Machine-learning estimates, not calculations

{"compound": "interface between TiAl(101) and Ga-ended 211 MAX-structured Ti2GaC(0001)", "method": "ML-predicted r²SCAN+rVV10", "remark": "this method has passed no lab check, and failed one on pairs that react", "interfacial cleavage energy [J/m²]": 3.27}
{"compound": "P63/mcm Zr5Si3(10-10) on P6/mmm ZrB2(0001)", "method": "ML-predicted r²SCAN+rVV10", "work of separation (WoS) [J/m²]": 5.14}
{"compound": "P4132 Mo3Al2C(110) on Fm-3m LiBr(110)", "method": "ML-predicted r²SCAN+rVV10", "remark": "this method failed a lab check: work of separation", "work of separation (WoS) [J/m²]": 0.61}
{"compound": "orthorhombic BaPd(111)/hexagonal Co(0001) interface", "method": "ML-predicted r²SCAN+rVV10", "work of separation (WoS) [J/m²]": 2.06}
{"compound": "tetragonal Mo3B2(100)/cubic HoMg(110) interface", "method": "ML-predicted r²SCAN+rVV10", "work of separation (WoS) [J/m²]": 3.56}
{"compound": "cubic TiRe(100)/cubic BaF2(111) interface", "method": "ML-predicted r²SCAN+rVV10", "remark": "this method failed a lab check: work of separation", "work of separation (WoS) [J/m²]": 0.89}
{"compound": "Fm-3m HoS(100) on Cmcm Hf3AlN(001)", "method": "ML-predicted r²SCAN+rVV10", "work of separation (WoS) [J/m²]": 1.84}
{"compound": "Li(110) on NiSi2(110) (fluorite structure)", "method": "ML-predicted r²SCAN+rVV10", "remark": "this method has passed no lab check, and failed one on pairs that react", "interfacial cleavage energy [J/m²]": 2.03}
{"compound": "cubic PtIn2(110)/tetragonal CuAlSe2(110) interface", "method": "ML-predicted r²SCAN+rVV10", "remark": "this method failed a lab check: work of separation", "work of separation (WoS) [J/m²]": 0.85}
{"compound": "tetragonal WSi2(110)/orthorhombic Sr2PdO3(001) interface", "method": "ML-predicted r²SCAN+rVV10", "remark": "this method failed a lab check: work of separation", "work of separation (WoS) [J/m²]": 1.18}
{"compound": "interface between Cu(111) and Si-ended W5Si3-structured Mo5Si3(110)", "method": "ML-predicted r²SCAN+rVV10", "remark": "this method has passed no lab check, and failed one on pairs that react", "interfacial cleavage energy [J/m²]": 3.12}
{"compound": "tetragonal MnGa(001)/rhombohedral Ba3V2O8(01-15) interface", "method": "ML-predicted r²SCAN+rVV10", "remark": "this method failed a lab check: work of separation", "work of separation (WoS) [J/m²]": 1.3}
{"compound": "Fm-3m NdSe(100) on P3121 Se(10-10)", "method": "ML-predicted r²SCAN+rVV10", "remark": "this method failed a lab check: work of separation", "work of separation (WoS) [J/m²]": 1.54}
{"compound": "cubic NiSi2(111)/tetragonal BaSrTi2O6(100) [perovskite (110)] interface", "method": "ML-predicted r²SCAN+rVV10", "remark": "this method failed a lab check: work of separation", "work of separation (WoS) [J/m²]": 1.34}
{"compound": "tetragonal In(001)/tetragonal PdS(001) interface", "method": "ML-predicted r²SCAN+rVV10", "remark": "this method failed a lab check: work of separation", "work of separation (WoS) [J/m²]": 1.74}
{"compound": "cubic HfO2(110)/trigonal SrZn2As2(0001) interface", "method": "ML-predicted r²SCAN+rVV10", "work of separation (WoS) [J/m²]": 1.19}
{"compound": "cubic ZrB12(111)/rhombohedral LiRhO2(0001) interface", "method": "ML-predicted r²SCAN+rVV10", "remark": "this method failed a lab check: work of separation", "work of separation (WoS) [J/m²]": 0.99}
{"compound": "orthorhombic TiSi(001)/cubic Cu(110) interface", "method": "ML-predicted r²SCAN+rVV10", "work of separation (WoS) [J/m²]": 2.84}
{"compound": "P-3m1 CaMg2Bi2(0001) on Pn-3m SiC2N4(111)", "method": "ML-predicted r²SCAN+rVV10", "work of separation (WoS) [J/m²]": 1.1}
{"compound": "trigonal La2O2Se(0001)/rhombohedral MgAl2Se4(0001) interface", "method": "ML-predicted r²SCAN+rVV10", "work of separation (WoS) [J/m²]": 0.42}
{"compound": "monoclinic TaTe2(20-1)/trigonal AgScSe2(10-10) interface", "method": "ML-predicted r²SCAN+rVV10", "remark": "this method failed a lab check: work of separation", "work of separation (WoS) [J/m²]": 0.34}
{"compound": "tetragonal TaTe4(100)/orthorhombic BiF3(010) interface", "method": "ML-predicted r²SCAN+rVV10", "remark": "this method failed a lab check: work of separation", "work of separation (WoS) [J/m²]": 0.26}
{"compound": "cubic ScN(100)/hexagonal BeO(10-10) interface", "method": "ML-predicted r²SCAN+rVV10", "work of separation (WoS) [J/m²]": 0.84}
{"compound": "Pnma Pd3B(001) on Fm-3m MnS(100)", "method": "ML-predicted r²SCAN+rVV10", "remark": "this method failed a lab check: work of separation", "work of separation (WoS) [J/m²]": 1.36}